Task: estimate the ML model of a learned potential result for amorphous Si-Y-O (cation ratio Si:Y = 95:5).
Answer: density 2.30 g/cm³

Task: estimate the ML model of a learned potential result for amorphous Ge52Al24La24 oxide.
Answer: density 4.21 g/cm³

Q: What does an ML model of a learned potential give for amorphous aluminum tantalum titanium oxide (Al₀.₄₉Ta₀.₄₈Ti₀.₀₃O₁.₉₉₅)?
A: The density is 5.34 g/cm³.

Task: estimate the ML model of a learned potential result for amorphous Ge-S-Te-Ga-As (25 at.% S, 25 at.% Te, 11 at.% Ga and 4 at.% As, balance Ge).
Answer: density 4.56 g/cm³

Q: What does an ML model of a learned potential give for amorphous Si₂₉.₇Al₅.₂O₆₀.₅N₄.₆?
A: The density is 2.32 g/cm³.

Q: What does an ML model of a learned potential give for amorphous Al68Si32 oxynitride with 22% N?
A: The density is 2.83 g/cm³.

Q: What does an ML model of a learned potential give for amorphous silicon aluminum yttrium oxide (Si₀.₆₂Al₀.₃₂Y₀.₀₆O₁.₈₁)?
A: The density is 2.51 g/cm³.

Task: estimate the ML model of a learned potential result for amorphous As-Sb-Se-Te (28 at.% Sb, 17 at.% Se and 17 at.% Te, balance As).
Answer: density 5.36 g/cm³

Task: estimate the ML model of a learned potential result for amorphous Te49Se51.
Answer: density 5.06 g/cm³

Task: estimate the ML model of a learned potential result for amorphous Si75Al14La11 oxide.
Answer: density 2.71 g/cm³

Q: What does an ML model of a learned potential give for amorphous S-As (42 at.% As, balance S)?
A: The density is 3.02 g/cm³.

Q: What does an ML model of a learned potential give for amorphous Ge20Se27Te53?
A: The density is 4.93 g/cm³.

Task: estimate the ML model of a learned potential result for amorphous Ga-Si-Ge (9 at.% Si and 4 at.% Ge, balance Ga).
Answer: density 4.64 g/cm³

Task: estimate the ML model of a learned potential result for amorphous Se-Te-As-Sb (27 at.% Te, 12 at.% As and 7 at.% Sb, balance Se).
Answer: density 4.88 g/cm³

Task: estimate the ML model of a learned potential result for amorphous Se-As-Ge (33 at.% As and 31 at.% Ge, balance Se).
Answer: density 4.55 g/cm³

Q: What does an ML model of a learned potential give for amorphous Te-Se-Ge-Si (25 at.% Se, 21 at.% Ge and 11 at.% Si, balance Te)?
A: The density is 4.54 g/cm³.

Q: What does an ML model of a learned potential give for amorphous Al-Ta-Ge-O (cation ratio Al:Ta:Ge = 82:12:6)?
A: The density is 3.85 g/cm³.

Task: estimate the ML model of a learned potential result for amorphous Ga48Se52.
Answer: density 4.53 g/cm³

Q: What does an ML model of a learned potential give for amorphous strontium germanium oxide (Sr₀.₆Ge₀.₄O₁.₄)?
A: The density is 4.24 g/cm³.

Q: What does an ML model of a learned potential give for amorphous aluminum tellurium tantalum oxide (Al₀.₅₃Te₀.₃₆Ta₀.₁₁O₁.₇₉)?
A: The density is 4.32 g/cm³.

Task: estimate the ML model of a learned potential result for amorphous Si-La-O (cation ratio Si:La = 81:19).
Answer: density 2.98 g/cm³

Task: estimate the ML model of a learned potential result for amorphous Te-Cu-Se (29 at.% Cu and 8 at.% Se, balance Te).
Answer: density 5.32 g/cm³

Task: estimate the ML model of a learned potential result for amorphous Al₂₂.₅Si₁₈.₄O₃₆.₇N₂₂.₅.
Answer: density 2.84 g/cm³

Task: estimate the ML model of a learned potential result for amorphous Si₂₆.₆La₁₀.₃Y₁.₁O₄₅.₂N₁₆.₇.
Answer: density 3.88 g/cm³